Estimated by a model fitted to DFT

According to estimated DFT-r2SCAN, Ga migration by the interstitial mechanism in Si3N4 in P63/m (β-phase, charge +3) has a migration barrier of 0.09 eV.
At the ML-DFT-HSE06 level, Mn migration by the interstitial mechanism in ZrO2 in P21/c (monoclinic, charge +1) shows a migration barrier of 2.86 eV.